ML-r²SCAN predicts that monoclinic CaMgZn2Al (Pm, monoclinic) has a formation energy from the elements of -0.22 eV/atom.
ML-r2SCAN+rVV10 predicts that orthorhombic SrRhBi3 (Pmn21, orthorhombic) has a predicted bandgap of 0.00 eV.